NaSc3Sn8 (space group R-3m), (01-12) surface plane by ML-RPBE → DFT-RPBE adsorption energy E_ads of H -0.1 eV
CuCoSe2 (space group I-42d), (100) surface by ML-RPBE → DFT-RPBE adsorption energy E_ads of N 1.9 eV
Al3IrSr (space group Cmcm), (110) surface plane by ML-DFT-r2SCAN → H adsorption energy (r2SCAN) -0.5 eV
GdSbTe3 (space group R3m), (11-20) surface plane by ML-RPBE → DFT-RPBE adsorption energy E_ads of S -0.4 eV
S5Th2 (space group Pbcn), (211) surface plane by ML-DFT-r2SCAN → S adsorption energy (r2SCAN) -0.4 eV
CoCu7V6 (space group C2/m), (100) surface plane by ML-RPBE → DFT-RPBE adsorption energy E_ads of H -0.5 eV
C15H13N3 (space group P2_1), (101) surface plane by an ML model of the study of adsorption in HSE06+D4 (starting from r²SCAN+rVV10's structures) → E_ads(S) from HSE06+D4 0.3 eV
Ag2Ca8Pd (space group Cm), (51-2) surface plane by an ML model of the study of adsorption in HSE06 (starting from r²SCAN's structures) → energy of adsorption of HCOO from the Heyd–Scuseria–Ernzerhof (HSE06) functional -3.6 eV